Rough figures, taken from calculations and perturbed at random

We ran approximate r2SCAN on the interstitial Si atom [+4] in orthorhombic YF3 (remark: 1 of the search's elastic bands or relaxations gave no result, which could hide a lower path) and found that its migration energy (along [0 1 0]) is 2.39 eV.
When Co_int^+3 in bixbyite In2O3 is calculated with approximate HSE06 (remark: At the highest saddle the closed shell isn't the lowest electronic state; If the spin changes on the way, to 2 unpaired electrons, the barrier in r2SCAN in the smaller cell could be as low as 1.27 eV; If the spin changes on the way, to 4 unpaired electrons, the barrier in r2SCAN could be as low as 1.04 eV; If the spin changes on the way, to 4 unpaired electrons, the barrier in HSE06 could be as low as 0.83 eV), the migration barrier (in all three dimensions) is 1.88 eV.
We ran approximate r2SCAN on S migration by the interstitial mechanism in Al2O3 (C2/m) (θ-phase, charge 0) and found that its diffusion barrier (along [0 1 0]) is 0.22 eV.
When Sr_Ge–V_Ge pair [-6] in rutile GeO2 is calculated with approximate HSE06 (remark: The guest and the vacancy have formal charges of one sign, so they may repel, and be kept together only by the definition), the migration enthalpy (along [1 1 0]) is 2.42 eV.